Estimated by a model fitted to DFT

We ran ML-estimated HSE06 on the Ga_Zn-Ta_Zn complex in InGaZnO4 in P2/m (an ordered alloy) (remark: shallow levels aren't counted) and found that its depth of the +4/+3 level below the CBM is 0.88 eV.
When the Ta_Zr-W_Zr pair in monoclinic ZrO2 is calculated with ML-predicted HSE06 (remark: shallow levels aren't counted), the charge transition level (0/-1) below the conduction band minimum is 0.44 eV.
We ran ML-estimated HSE06 on an extra Be atom between lattice sites next to a single H interstitial in alpha-Al2O3 (remark: shallow levels aren't counted) and found that its +3/+1 transition level relative to the CBM (downward) is 4.24 eV.
We ran ML-HSE06 on a nearest-neighbor pair of an extra, interstitial Cl atom and a Pd atom occupying a Si site in c-Si (remark: shallow levels aren't counted) and found that its 0/-1 transition level relative to the CBM (downward) is 0.16 eV.
We ran ML-predicted HSE06 on the C_Hf-La_Zr complex in Hf0.5Zr0.5O2 in hafnia's polar orthorhombic form, with Hf and Zr in alternate (001) planes (remark: shallow levels aren't counted) and found that its -1/-3 thermodynamic level below the CBM is 1.02 eV.
We ran ML-estimated HSE06 on the Zr_In-Cr_i complex in In0.5Ga0.5As, with In and Ga in alternate (001) planes (the real alloy is mostly random) (remark: shallow levels aren't counted) and found that its energy of the +2/+1 transition below the conduction band bottom is 0.1 eV.
We ran ML-estimated hybrid DFT (HSE06) on the silicon vacancy adjacent to a vanadium interstitial defect in hafnon (hafnium silicate) (remark: shallow levels aren't counted) and found that its E$_{c}$ − ε(-3/-2) is 2.36 eV.
We ran estimated HSE06 on lithium on the gallium site paired with a nitrogen atom at an interstitial site in wurtzite GaN (remark: shallow levels aren't counted) and found that its transition level below conduction band (+1/0) is 1.81 eV.
When a complex of manganese in place of one hafnium atom and a tin atom occupying a hafnium site in monoclinic HfO2 is calculated with estimated HSE06 (remark: shallow levels aren't counted), the energy of the -2/-4 transition below the conduction band bottom is 0.8 eV.
We ran surrogate HSE06 on a complex of a Mn_Al substitution and a Sn_Al substitution in wurtzite AlN (remark: shallow levels aren't counted) and found that its depth of the 0/-2 level below the CBM is 0.67 eV.